At the ML-DFT (r2SCAN) level, Ti3SiC2 on Ge(110) shows an interface energy of -0.6 J/m².
At the ML-DFT (r2SCAN) level, the LaZn/4H-SiC(000-1) interface shows an interface energy of 1.4 J/m².
According to ML-DFT (r2SCAN), Rh2Sn on AlN(0001) has an interface energy of 2.2 J/m².
At the ML-DFT (r2SCAN) level, PtGe2 on 4H-SiC(0001) shows an interface energy of 1.3 J/m².
According to ML-DFT (r2SCAN), Ti4P3 on AlP(110) has an interface energy of 1.2 J/m².
At the ML-DFT (r2SCAN) level, the CaGe/GaP(110) interface shows an interface energy of -0.1 J/m².
At the ML-DFT (r2SCAN) level, the NbPd3/GaN(10-10) interface shows an interface energy of 1.3 J/m².
According to ML-DFT (r2SCAN), the Pt/N-terminated diamond(110) interface has an interface energy of 5.1 J/m².
At the ML-DFT (r2SCAN) level, the ScNi2/InGaP2(110) interface shows an interface energy of -0.2 J/m².
According to ML-DFT (r2SCAN), the Cr3Si/ZnTe(110) interface has an interface energy of 2.3 J/m².
According to ML-DFT (r2SCAN), NbB2 on 3C-SiC(110) has an interface energy of 2.4 J/m².
At the ML-DFT (r2SCAN) level, AuCu3 on InAs(001) shows an interface energy of 0.8 J/m².
According to ML-DFT (r2SCAN), VPt3 on AlN(10-10) has an interface energy of 2.1 J/m².
According to ML-DFT (r2SCAN), the Nb5Si3/In2AsP(110) interface has an interface energy of 1.0 J/m².
At the ML-DFT (r2SCAN) level, the YSe/AlN(10-10) interface shows an interface energy of 1.3 J/m².
At the ML-DFT (r2SCAN) level, the LaPt2/Ge(001) interface shows an interface energy of 0.1 J/m².
At the ML-DFT (r2SCAN) level, the NbO/BP(110) interface shows an interface energy of -0.1 J/m².
According to ML-DFT (r2SCAN), the Ag/Cd2SeTe(110) interface has an interface energy of 0.6 J/m².
At the ML-DFT (r2SCAN) level, the IrSn/In2AsP(110) interface shows an interface energy of 0.6 J/m².
At the ML-DFT (r2SCAN) level, the VRh3/Cd2SeTe(001) interface shows an interface energy of 0.9 J/m².
At the ML-DFT (r2SCAN) level, YGe on ZnSe(001) shows an interface energy of -1.1 J/m².
At the ML-DFT (r2SCAN) level, the Os/β-Ga2O3(001) interface shows an interface energy of 3.4 J/m².
According to ML-DFT (r2SCAN), the Ca5Au3/Si(110) interface, with P segregated at the interface has an interface energy of 0.0 J/m².
At the ML-DFT (r2SCAN) level, the NbZn3/ZnTe(110) interface shows an interface energy of 1.1 J/m².
According to ML-DFT (r2SCAN), the V/CdSe(0001) interface has an interface energy of 0.0 J/m².
At the ML-DFT (r2SCAN) level, the Co/diamond(001) interface shows an interface energy of 4.4 J/m².
At the ML-DFT (r2SCAN) level, the Ni5Ga3/InAlP2(110) interface shows an interface energy of 0.9 J/m².
At the ML-DFT (r2SCAN) level, the Ta2Si/β-Ga2O3(001) interface shows an interface energy of 0.5 J/m².
At the ML-DFT (r2SCAN) level, the FeAl/ZnO(0001) interface shows an interface energy of -2.6 J/m².
According to ML-DFT (r2SCAN), VGe2 on AlGaN2(10-10) has an interface energy of 1.8 J/m².
At the ML-DFT (r2SCAN) level, the GdSi2/SiGe(110) interface shows an interface energy of 0.6 J/m².
According to ML-DFT (r2SCAN), the Ta2Co/Ge(001) interface has an interface energy of 0.8 J/m².